Approximate values from a learned model for possibly hypothetical materials (not first-principles results):

* monoclinic MoLaN3 [C2/c], (110) surface plane: ML-r²SCAN ionization potential 4.99 eV
* Ba2HfO4 [C2/m], (100) surface: ML-r²SCAN+rVV10 ionization potential 3.66 eV